GeLaAlS in R3m was studied in ML-r2SCAN+rVV10, where its bulk modulus B equals 65 GPa.

Within ML-r2SCAN, orthorhombic Sc2Si in #63 is found to have a bulk modulus B of 81 GPa.

Within ML-r2SCAN, Ba3Sr3La2O8 in Amm2 is found to have a bulk modulus B of 82 GPa.

triclinic Ni3O2F6 in #2 was studied in ML-r2SCAN+U, where its bulk modulus B equals 48 GPa.

Within ML-r2SCAN, cubic Ca4Al6PoO12 in #217 is found to have a bulk modulus B of 97 GPa.

tetragonal In8Ge4Te2MoAs4P6 in #99 was studied in ML-r2SCAN+rVV10, where its bulk modulus B equals 58 GPa.

monoclinic Ta4VPd in #12 was studied in ML-r2SCAN, where its bulk modulus B equals 202 GPa.

Within ML-r2SCAN, Mn18V2Sb3Mo5Ir3 in I-4m2 is found to have a bulk modulus B of 120 GPa.